Estimated by a model fitted to DFT

At the surrogate r2SCAN+rVV10 level, the P-6m2 TaN(11-20)/P63/mmc Ru(10-11) interface shows an interface separation energy of 4.5 J m-2. At the surrogate r2SCAN+rVV10 level, Fd-3m ZrMo2(100) on P-6m2 NbN(10-11) shows an interface separation energy of 4.1 J m-2. According to surrogate r2SCAN+rVV10, the Fm-3m Co2FeSi(100)/Pmmn Cu3Sn(021) interface has an interface separation energy of 3 J m-2. According to surrogate r2SCAN+rVV10, P63/mmc Zr3Al3C5(0001) on Pm-3m TmIn3(111) has an interface separation energy of 2.3 J m-2.